According to ML-DFT (r2SCAN), the (11-2) surface of Pt8Si3P (Cm) has a surface energy per unit area of 1.41 J/m².
According to ML-r²SCAN with HSE06's shift, amorphous Sn66Hf34 oxide (remark: a learned potential made the glass; this method failed a lab check) has a predicted Tauc bandgap Eg of 3.14 eV.
At the ML-hybrid DFT (HSE06) level, the point defect Fe_Hg in MnZn₂Hg₃TeSe₅ (P1̄, #2) (remark: further charges may be stable) shows a (+1/0) level relative to the valence band maximum of 0.18 eV.
According to ML-DFT (r2SCAN), the (112̄3) surface of YPd₃Al₉ (R32, #155) has an adsorption energy E_ads of O at the r2SCAN level of -2.16 eV.
At the ML-DFT (r2SCAN) level, the (110) surface of Zn2GeSnP4 (I-4) shows a surface energy per unit area of 0.89 J/m².
According to ML-hybrid DFT (HSE06), Tl₂CuCdCl₆ (I4/m, #87) has a predicted band gap Eg of 2.18 eV.
At the ML-hybrid DFT (HSE06) level, amorphous As75Sc25 oxide (remark: a learned potential made the glass) shows a predicted electronic band gap taking tail states into account of 4.67 eV.
At the ML-DFT (r2SCAN) level, SrYMg₄GeRh₄C (R3̄m, #166) shows a ΔEf of -0.51 eV per atom.
According to ML-DFT (r2SCAN), amorphous Ni28Co34P38 (remark: a learned potential made the glass; the modulus is about 15% above a fully relaxed glass's) has a Young's modulus (Y) of 152 GPa.
At the ML-DFT (r2SCAN) level, Zr4Zn3Ga6Si2Ge3N20 (R3) (at 300 K) shows an isotopically pure lattice thermal conductivity of 17.1 W/mK.
According to ML-DFT (r2SCAN), amorphous B55La25Al20 oxide (remark: a learned potential made the glass) has a static dielectric constant of 10.1.
According to ML-r²SCAN+rVV10, a CuAu-I-type MnPt(110)/full-Heusler Co₂MnSn(100) stack (remark: this method failed a lab check) has a work of interfacial separation of 4.45 J/m².